amorphous As72Ge12Se13S3
functional: ML-DFT-HSE06
remark: a learned potential made the glass
estimated band gap (tail states excluded): 1.70 eV

a-Si0.1As0.3Sb0.15Se0.45
functional: ML-DFT-HSE06
remark: a learned potential made the glass
estimated band gap (tail states excluded): 2.04 eV